Within ML-r2SCAN+rVV10, Cd2SiAg4SnTe8 (#147) is found to have an A^U of 0.48.